These calculated values have been blurred a little, so none is exact

crystal  case  theory  remark  charge-conserving binding energy for v_O(+2) + H_i(+1) + 2 e⁻ → v_O–H_i(+1) [eV]
antiferrodistortive SrTiO3  vacancy of O next to interstitial H  approximate HSE06  sensitive to the host's soft mode; the perfect host can distort, which the reference lacks; the atom fills the vacancy  2.76